Surrogate-model predictions

Q: What does ML-estimated r2SCAN+rVV10 give for WC-type MoP(101̄1)/tetragonal BaTiO₃(100) (remark: this method failed a lab check: work of separation)?
A: The work per unit area to separate the interface into two free surfaces is 1.87 J/m^2.

Task: estimate the ML-estimated r2SCAN+rVV10 result for orthorhombic Ru₂Si(100)/rhombohedral NaNO₃(112̄0) (remark: this method failed a lab check: work of separation).
Answer: work per unit area to separate the interface into two free surfaces 1.12 J/m^2